Machine-learning estimates, not calculations

orthorhombic HfO2 (No. 29), Ti substitutional on Hf next to H at an interstitial site
functional: ML-HSE06 hybrid DFT
association energy (> 0 is attractive) for EF = Ev + Eg/2: 0.21 eV